These calculated values have been blurred a little, so none is exact.

Entry for Li on Mg's site next to Ti on Mg's site in MgO (Fm-3m): approximate HSE06 transition level below conduction band (0/-1) = about 1.2 eV.
For interstitial potassium (K_i) diffusion in ZnO (P6_3mc, wurtzite, 1+ charge state), the migration barrier (within the (0 0 1) plane) expected from approximate r2SCAN is about 0.3 eV.
The unrelaxed work of separation that approximate r2SCAN assigns to crystalline Hf3TiC4 on amorphous Al2O3 (remark: a learned potential made the glass) is about 1.38 J/m².
With exchange and correlation described by approximate r2SCAN, the transition level above valence band (-3/-4) for a vanadium atom occupying a silicon lattice site complexed with a missing silicon atom in 4H-SiC (remark: vanadium_Si–v_Si(-4) may not be converged; vanadium_Si–v_Si can rearrange into a lower defect) is 3.49 eV.
For reference, the approximate HSE06 partition energy (inside In0.25Ga0.75As less inside GaAs) for Se in place of As at the interface of In0.25Ga0.75As on GaAs(001) (1.56×10¹⁴ per cm²) is about -0.20 eV.
Within the approximate r²SCAN+rVV10 with HSE06 band edges approximation, the conduction offset (film less substrate) for BaWO4 (101) [I4_1/a] on SnO2 (101) [P4_2/mnm] takes the value about 2.90 eV.
For a system consisting of B substituting for Ge or Si at the Si/Si0.75Ge0.25(001) interface (1.66×10¹⁴ per cm²) (remark: the alloy is an ordered stand-in), the approximate r2SCAN segregation energy (from the interior of Si0.75Ge0.25) is about 0.0 eV.
What does approximate dielectric-dependent hybrid+SOC give for the electron barrier from the first layer into the second of the BiIn0.25Sc0.75O3/Pb0.5Sr0.5SnO3 heterojunction, (001) orientation, at the in-plane lattice constant of BiSc0.75In0.25O3 (remark: this method failed a lab check: barrier for electrons)? -0.65 eV.
For reference, the approximate r2SCAN energy relative to the main interface site (in place of Ge, in the interior of Ge) for lead replacing germanium or silicon at the interface between the Ge layer and the Si0.25Ge0.75(001) substrate (1.59×10¹⁴ per cm²) (remark: the alloy is an ordered stand-in) is about -0.09 eV.
The value we adopt for the approximate r²SCAN with hybrid band edges hole barrier of the 1L-WS2–Al0.7Si0.3O1.65 interface (remark: a learned potential made the glass; this method failed its lab check) is 4.06 eV.
Approximate r2SCAN predicts the activation energy of diffusion for Cu migration by the vacancy mechanism in Au (Fm-3m, fcc, on Au's site, paired with a vacancy of Au) to be about 1.2 eV.
According to approximate r²SCAN+rVV10 with HSE06 band edges, the conduction offset (film less substrate) for BeS (110) [F-43m] on SiO2 (01-11) [P3_221] equals -2.1 eV.
With exchange and correlation described by approximate PBE0, the binding energy (positive if they attract) (Li_Zn(-1) + Sn_Zn(+2) → Li_Zn–Sn_Zn(+1)) for Li_Zn–Sn_Zn in zincite (ZnO) (remark: Li_Zn probably holds its hole too weakly here) is about 0.90 eV.
